Neural-network predictions for possibly hypothetical materials (not calculations).

[ML-r2SCAN+rVV10] NaCl-type LiI, at 300 K: polycrystalline lattice thermal conductivity (100 nm grain size) = 1.36 W/(m·K)